Estimated by a model fitted to DFT

formula; symmetry; system; theory; result
α-Al2O3; -; single Cd atom replacing Al paired with interstitial F at nearest-neighbour distance; ML-HSE06; binding energy (positive if they attract) (Cd_Al(-1) + F_i(-1) → Cd_Al–F_i(-2)) -0.09 eV
zinc-blende ZnS; F-43m; Ag in place of one Zn atom paired with substitutional Ni on the Zn sublattice; ML-predicted HSE06; binding energy when E_F lies at mid-gap 0.17 eV